{"compound": "amorphous Mg71Sb29 oxide", "method": "ML-r²SCAN", "remark": "a learned potential made the glass", "energy of formation (E_form) [eV/atom]": -2.5}
{"compound": "a-Si-Ta-Al-Sc-O (cation ratio Si:Ta:Al:Sc = 46:29:18:7)", "method": "ML-r²SCAN", "remark": "a learned potential made the glass", "energy of formation (E_form) [eV/atom]": -3.0}
{"compound": "amorphous germanium-arsenic-antimony-tellurium-selenium (34 at.% Ge, 8 at.% As, 8 at.% Sb, 11 at.% Te and 39 at.% Se)", "method": "ML-r2SCAN+D3", "remark": "a learned potential made the glass", "energy of formation (E_form) [eV/atom]": -0.1}
{"compound": "amorphous Si80Sc20 oxynitride with 28% N", "method": "ML-r²SCAN", "remark": "a learned potential made the glass", "energy of formation (E_form) [eV/atom]": -2.5}